Surrogate-model predictions

ML-estimated r²SCAN+rVV10 gives hexagonal Be(0001) covered by cubic Co₂MnSi(110) a work of separation of 3.82 J m-2.